Surrogate-model predictions

According to ML-predicted r2SCAN, mobile interstitial P in the 0 charge state in SiC in P63mc (4H) has a rate-limiting migration barrier of 1.49 eV.
According to surrogate r2SCAN, N_P with a neighbouring V_P in the +3 charge state in GaP in F-43m (zinc-blende) has a migration barrier of 2.21 eV.
According to surrogate r2SCAN, the 0 state of Al-site W with an adjacent Al vacancy in Al2O3 in R-3c (corundum) has an activation energy for migration of 2.98 eV.
At the surrogate r2SCAN level, Sn_Cd–V_Cd pair, q = 0 in zinc-blende CdTe shows a migration energy of 1.47 eV.